Summary
Nb0.8CoSb0.95Bi0.05
ML-estimated lattice thermal conductivity: 2.30 W/m·K
Subject: NdAgGe ML-estimated thermal conductivity
Hi, the value is 1.36 W/(m K).
NaH2ClO is described by an ML-estimated energy of formation of -1.53 eV per atom.
SiI3.5Cl0.5, ML-estimated bulk modulus K: 8.5 gigapascals (RT)
The accepted ML-estimated thermal conductivity κ of In3NiP4 is 156 W/m·K.
One useful number: ZnP has an ML-estimated Debye temperature of 520 K.
-- ML-estimated thermal conductivity of InSnBa3 is 0.33 W/mK
The ML-estimated Debye temperature θ_D of Sr3Cr2(GeO4)3 is usually quoted as 407 K.
At ambient conditions the ML-estimated band gap of Ba4OSe3 (R-3m, no. 166) is 3.67 electronvolts.
In addition, the ML-estimated longitudinal sound velocity of iron(III) sulfide (Fe2S3) is 5.9 km·s⁻¹.
The material of interest, SiSe0.6O1.4, has an ML-estimated static dielectric constant of 3.3.
The ML-estimated band gap exhibited by RbLaGeSe4 is 2.54 electron-volts.